Machine-learning estimates (not calculations)

## Mg(0001) on TiO2-ended BaTiO3(001) (cubic perovskite structure)
ML-r2SCAN+rVV10 with HSE06 band edges results
n-type barrier height: -0.2 eV

## Al(001)/SnO2-terminated BaSnO3(001) (cubic perovskite structure)
ML-r2SCAN+rVV10 with HSE06 band edges results
n-type barrier height: -0.6 eV

## Au(111)/CaTiO3(100) (orthorhombic perovskite structure)
ML-r2SCAN+rVV10 with HSE06 band edges results
n-type barrier height: 0.7 eV

## Mg(0001)/YAlO3(010) (orthorhombic perovskite structure)
ML-r2SCAN+rVV10 with HSE06 band edges results
n-type barrier height: 3.0 eV

## Ir(111)/NaTaO3(010) (orthorhombic perovskite structure)
ML-r2SCAN+rVV10 with HSE06 band edges results
n-type barrier height: 1.0 eV

## Cu3Au(111)/PbF2(110) (fluorite structure)
ML-r2SCAN+rVV10 with HSE06 band edges results
n-type barrier height: 2.5 eV

## Pd(001)/TiO2-terminated SrTiO3(001) (cubic perovskite structure)
ML-r2SCAN+rVV10 with HSE06 band edges results
n-type barrier height: 0.8 eV

## In(101) on CaTiO3(001) (orthorhombic perovskite structure)
ML-r2SCAN+rVV10 with HSE06 band edges results
n-type barrier height: 0.1 eV